# Output of a DFT surrogate for materials that may not exist (not calculations)

- Gd2Ge2O7 (Fd-3m), evaluated at temperature T = 300 K: ML-r2SCAN lattice thermal conductivity 6.4 W/(m K)